compound, space group, system, theory, remark, result
KRb6O4, "P63mc, No. 186", -, "ML-r2SCAN, from the Fermi surface", -, ⟨ωp⟩ 0.55 eV
Ni3Pd, Pm-3n, (110) surface, ML-r2SCAN, -, surface energy γ 2.10 J m⁻²
"amorphous Se-Sb-Si (20 at.% Sb and 14 at.% Si, balance Se)", -, -, ML-HSE06, a learned potential made the glass, predicted E_gap (excl. tail states) 2.25 eV
TiAl2/H-terminated diamond(001) contact, -, -, ML-r2SCAN with HSE06 band edges, this method failed a lab check, electron barrier height 4.91 eV